compound & space group & system & method & result \\
\hline
Rb2Pb2Ti2O7 & P-3m1 & - & ML-r2SCAN, of the electrons alone, at long wavelengths & birefringence 0.12 \\
Ba₂NBr(0001) surface & R3̄m & from the bulk band edges & ML-r2SCAN+rVV10 & electron affinity 3.4 eV \\
Ba₂Si₂Te₅ & Pna2₁ & - & ML-DFT-HSE06 & volume 36 Å³ per atom \\
Ga₂RhRuY & I4̄m2 & - & ML-DFT-r2SCAN & reflectance (633 nm) 56 % \\
Lu₂Cu₂Sb₄Au₂O₁₁ & R3m & - & ML-r2SCAN + SOC & valence spin splitting 1.0 meV \\
NiSbSe₂Br & P2₁/m & - & ML-DFT-HSE06 & predicted band gap with spin-orbit coupling 1.2 eV \\
AlV2Pt & P42/mmc & - & ML-DFT-r2SCAN & interband ε2 (1.5 eV) 38 \\
BiTlTe & P4/nmm & - & ML-DFT-HSE06 & predicted band gap with spin-orbit coupling 0.0 eV \\
In₀.₅Ga₀.₅As₀.₉₃₇₅Sb₀.₀₆₂₅/ZnTe₀.₇₅S₀.₂₅ heterostructure, coherently strained to (001)-oriented InP & - & - & ML-HSE06 + SOC & predicted first layer's gap 0.55 eV \\
In3BS4 & R3m & - & ML-r2SCAN+rVV10 & Young's modulus 44 GPa \\
GaP₀.₁₂₅As₀.₈₇₅/Al₀.₀₆₂₅Ga₀.₉₃₇₅As₀.₈₁₂₅P₀.₁₈₇₅ heterostructure, coherently strained to (110)-oriented GaAs & - & - & ML-HSE06 + SOC & predicted first layer's gap 1.4 eV \\
Ru₃TeO₈ & P6₃mc & - & ML-DFT-r2SCAN & hole mass (along c) 7 m_e \\